amorphous Ti/Si-doped Ta$_2$O$_5$ (8 cation % Ti and 4 cation % Si) was studied in ML-r2SCAN+rVV10 (remark: a learned potential made the glass), where its formation energy relative to the pure elements equals -3.05 eV per atom.

Within ML-r2SCAN, the (201) surface of Cu3AuF8 in C222 is found to have an electron work function of 6.70 eV.

Within ML-r2SCAN, Al$_5$GaTi$_6$ in Immm is found to have an estimated energy gap of 0.00 eV.

Zr5Ge3 on AlGaN2(000-1) was studied in ML-r2SCAN with HSE06 band edges (remark: this method failed a lab check), where its electron injection barrier equals 1.91 eV.

Within ML-HSE06, selenium substituting for phosphorus in Sn$_2$Cd$_2$SbP$_3$ in C2 (remark: further charges may be stable) is found to have a (0/+) charge transition level above the VBM of 0.78 eV.

Within ML-r2SCAN, amorphous Sb56Y44 oxynitride with 37% N (remark: a learned potential made the glass) is found to have an energy of formation (E$_{form}$) of -1.86 eV per atom.

Within ML-HSE06, on the structure from r2SCAN, ZrSc$_2$O$_5$ in P31m is found to have an electronic contribution to the relative permittivity at the HSE06 level of 4.01.

hexagonal Zr$_2$InN(0001) on a tetragonal AlInAs$_2$(100) [zincblende (110)] substrate was studied in ML-r2SCAN+rVV10 (remark: this method failed a lab check), where its ideal work of separation equals 2.82 J/m2.